Calculated results with some random noise added

approximate HSE06 hybrid DFT run on monoclinic HfO2 [P21/c], La on Hf's site next to Sn on Hf's site finished: binding energy of the complex (positive if bound) for La_Hf⁻ + Sn_Hf⁰ ⇌ (La_Hf–Sn_Hf)⁻ = 0.38 eV
approximate HSE06 hybrid DFT run on monoclinic gallium oxide, Li_Ga-Si_Ga pair finished: binding energy of the complex (positive if bound) for Li_Ga⁰ + Si_Ga⁺ ⇌ (Li_Ga–Si_Ga)⁺ = 0.72 eV
approximate HSE06 hybrid DFT run on monoclinic zirconia [P21/c], Cl_O-F_i pair (remark: F_i can rearrange into a lower defect) finished: binding energy of the complex (positive if bound) for Cl_O⁰ + F_i⁻ ⇌ (Cl_O–F_i)⁻ = 0.98 eV
approximate HSE06 hybrid DFT run on bixbyite indium oxide, Ge_In-Ti_In pair finished: binding energy of the complex (positive if bound) for Ge_In⁺ + Ti_In⁺ ⇌ (Ge_In–Ti_In)²⁺ = -0.58 eV
approximate HSE06 hybrid DFT run on wurtzite BeO [P63mc], B on Be's site next to interstitial H finished: binding energy of the complex (positive if bound) for EF at the VBM = -0.77 eV
approximate HSE06 hybrid DFT run on sapphire (alumina), Cl_O-H_i pair finished: binding energy of the complex (positive if bound) for neutral pair from neutral constituents = 4.12 eV
approximate HSE06 hybrid DFT run on HfZrO4 [Pc], Sr on Hf's site next to a vacancy of O, an ordered alloy finished: binding energy of the complex (positive if bound) for Sr_Hf²⁻ + v_O⁰ ⇌ (Sr_Hf–v_O)²⁻ = 0.65 eV
approximate HSE06 hybrid DFT run on aluminum arsenide, Si_Al-v_Al pair (remark: Si_Al–v_Al can rearrange into a lower defect; v_Al can rearrange into a lower defect) finished: binding energy of the complex (positive if bound) for Si_Al⁺ + v_Al⁻ ⇌ (Si_Al–v_Al)⁰ = 0.54 eV
approximate HSE06 hybrid DFT run on quartz (silica) [P3221], Ga_Si-Li_i pair (remark: Ga_Si–Li_i can rearrange into a lower defect) finished: binding energy of the complex (positive if bound) for Ga_Si⁻ + Li_i⁺ ⇌ (Ga_Si–Li_i)⁰ = 1.41 eV
approximate HSE06 hybrid DFT run on zinc-blende SiGe [F-43m], B on Si's site next to Ga on Si's site, an ordered alloy (remark: B_Si–Ga_Si(-2) can rearrange into a lower defect; B_Si(-1) can rearrange into a lower defect) finished: binding energy of the complex (positive if bound) for neutral pair from neutral constituents = -0.19 eV
approximate HSE06 hybrid DFT run on gallium arsenide, Te_As-Zn_Ga pair finished: binding energy of the complex (positive if bound) for Te_As⁺ + Zn_Ga⁻ ⇌ (Te_As–Zn_Ga)⁰ = 0.47 eV
approximate HSE06 hybrid DFT run on β-silicon nitride [P63/m], Ge_Si-Mg_Si pair (remark: Ge_Si–Mg_Si(-4) has rearranged away from the named sites; some electrons of Ge_Si–Mg_Si(-4) may be the host's own; Ge_Si–Mg_Si(-4) may not be converged) finished: binding energy of the complex (positive if bound) for Ge_Si²⁻ + Mg_Si²⁻ ⇌ (Ge_Si–Mg_Si)⁴⁻ = -1.36 eV